amorphous La51Ta26Al23 oxide | ML-r²SCAN (remark: a learned potential made the glass) | low-frequency dielectric constant 19.9
Be solute in hcp Co at 750 K | ML-r²SCAN | ΔG_seg at grain boundaries -0.28 eV
stack with a mixed oxide of lanthanum (75%) and tin (25%) between amorphous SiO2 and amorphous HfO2 | ML-r²SCAN (remark: a learned potential made the glass; this method failed a lab check; the HfO2 is largely crystalline) | change in threshold voltage -0.525 V
PLaPt (P4/mmm, no. 123) | ML-r²SCAN | shear modulus G 46.4 GPa
crystalline VWC2 on amorphous ZrO2 | ML-r²SCAN (remark: a learned potential made the glass) | work of separation with slabs frozen at the interface geometry 1.43 J/m²
SmCu2Ga2 (I4/mmm, no. 139) | ML-r²SCAN | plasma frequency ωp 6.02 eV
C (P63/mmc), dilute As solute | ML-r²SCAN+rVV10 | E_sol relative to the pure solute element 6.08 eV
body-centered tetragonal In(101)/tetragonal AgAlSe2(101) interface | ML-r²SCAN+rVV10 (remark: this method failed a lab check) | separation work 0.69 J/m²
CaF2(111) (fluorite type) covered by Bi(0001) | ML-r²SCAN+rVV10 (remark: this method failed a lab check) | ideal work of separation (W_sep) 0.20 J/m²
Ca3HfGe2O9 (P2_1/c, no. 14) | ML-HSE06 | predicted energy gap 5.61 eV
ScSn (P6_3/mmc, no. 194) | ML-r²SCAN+rVV10 | incompressibility 71 GPa
Ag8Si(001) (I4/mmm, no. 139) | an ML model of the study of adsorption in HSE06+D4 (starting from r²SCAN's structures) | HSE06-D4 adsorption energy of CO -0.40 eV